Estimates for ideal, clean interfaces

ML-r²SCAN+rVV10 gives Re(0001) deposited on Na₂PtO₂(011) (remark: this method failed a lab check: work of separation) a W_sep of 0.76 J m-2.

ML-r²SCAN+rVV10 predicts that Pt₃Ge(101) deposited on ScPt₃(111) has a W_sep of 3.83 J m-2.

ML-r²SCAN+rVV10 predicts that PdGa(100) deposited on BAsO₄(100) (remark: this method failed a lab check: work of separation) has a W_sep of 0.53 J m-2.

ML-r²SCAN+rVV10 gives Rh(001) bonded to Ru-terminated RuSi(111) (caesium chloride type) (remark: this method has passed no lab check, and failed one on pairs that react) a W_sep of 4.11 J m-2.

ML-r²SCAN+rVV10 predicts that P42/mnm MoO2(001) on R-3m B(01-12) (remark: this method failed a lab check: work of separation) has a W_sep of 4.02 J m-2.

ML-r²SCAN+rVV10 gives YGe(001) deposited on YGe₃(010) a W_sep of 1.92 J m-2.

ML-r²SCAN+rVV10 predicts that Pa(110) deposited on MnGa(001) has a W_sep of 3.76 J m-2.

ML-r²SCAN+rVV10 predicts that LuIr₂(111) deposited on CaAl₄O₇(100) (remark: this method failed a lab check: work of separation) has a W_sep of 1.68 J m-2.